Output of a DFT surrogate for materials that may not exist.

Calculations on trigonal Y10Zn3B2W5 (P3m1, trigonal) with ML-r2SCAN yield a predicted band-gap energy (incl. SOC) of 0.00 eV.
Calculations on rhombohedral Cs3Rb3Ce2Np2Sn2S12 (R3m, rhombohedral) with ML-HSE06 yield a predicted band-gap energy (incl. SOC) of 2.03 eV.
With ML-GW (G0W0 from r2SCAN), we obtain for rhombohedral CdInAsS (R3m, rhombohedral) a predicted band-gap energy (incl. SOC) of 0.89 eV.
Calculations on triclinic ScAl2Br2ClO3 (P1, triclinic) with ML-r2SCAN+U yield a predicted band-gap energy (incl. SOC) of 4.03 eV.
Calculations on triclinic AuBi7Ti16O44 (P1, triclinic) with ML-r2SCANh yield a predicted band-gap energy (incl. SOC) of 2.36 eV.
With ML-HSE06, we obtain for monoclinic MgGe2Br6 (C2/m, monoclinic) a predicted band-gap energy (incl. SOC) of 3.30 eV.
With ML-GW (G0W0 from r2SCAN), we obtain for HgAu2S4 (Fd-3m) a predicted band-gap energy (incl. SOC) of 0.77 eV.
With ML-r2SCAN, we obtain for monoclinic Ba4V9Rh7Au2 (P2/m, monoclinic) a predicted band-gap energy (incl. SOC) of 0.00 eV.
Calculations on triclinic C24H36N10Ni (P-1, triclinic) with ML-HSE06 yield a predicted band-gap energy (incl. SOC) of 3.56 eV.
With ML-r2SCAN, we obtain for monoclinic Li4Al5Cu2Sn10 (C2/c, monoclinic) a predicted band-gap energy (incl. SOC) of 0.00 eV.
Calculations on tetragonal Y2Au4Al3Ge (P-4m2, tetragonal) with ML-r2SCAN yield a predicted band-gap energy (incl. SOC) of 0.00 eV.
With ML-r2SCAN+rVV10, we obtain for monoclinic MoY4Br2 (C2/m, monoclinic) a predicted band-gap energy (incl. SOC) of 0.01 eV.
With ML-HSE06, we obtain for Li2Se (Cmcm) a predicted band-gap energy (incl. SOC) of 3.78 eV.
With ML-HSE06+D3, we obtain for orthorhombic NaTiO(AsO4) (Cmme, orthorhombic) a predicted band-gap energy (incl. SOC) of 4.77 eV.
Calculations on orthorhombic BaCa6I2Br3N3 (P212121, orthorhombic) with ML-r2SCAN yield a predicted band-gap energy (incl. SOC) of 2.68 eV.
Calculations on tetragonal BaCe2PN5 (I4/mcm, tetragonal) with ML-HSE06 yield a predicted band-gap energy (incl. SOC) of 1.48 eV.